Machine-learning estimates, not calculations

4H-SiC, C on Si's site next to Zn on Si's site by estimated HSE06 (remark: shallow levels aren't counted) → (0/-1) level measured from the valence band maximum 0.49 eV
monoclinic HfO2, Re on Hf's site next to Ti on Hf's site by ML-estimated HSE06 (remark: shallow levels aren't counted) → transition level for -2/-3 relative to the VBM 5.28 eV
monoclinic ZrO2 in P21/c, nearest-neighbour pair of the Cu_i defect and a single As atom replacing Zr by ML-predicted HSE06 (remark: shallow levels aren't counted) → (+2/0) level measured from the valence band maximum 2.89 eV